These calculated values have been blurred a little, so none is exact

Within approximate HSE06, a nearest-neighbor pair of an O vacancy and a vacancy on the O site in o-HfO2 (Pca21) is found to have a binding energy evaluated at the host's own trapped hole's level of 0.04 eV. As at a N site next to Mn in place of one Ga atom in wurtzite GaN (P63mc) was studied in approximate HSE06, where its association energy for As_N(0) + Mn_Ga(+1) → As_N–Mn_Ga(+1) equals 1.16 eV.